Surrogate-model predictions

Within ML-DFT-r2SCAN, vacancy-assisted diffusion of substitutional cobalt on silicon sites in SiC (No. 216) (3C, 1- charge state) is found to have a migration barrier of 4.09 eV.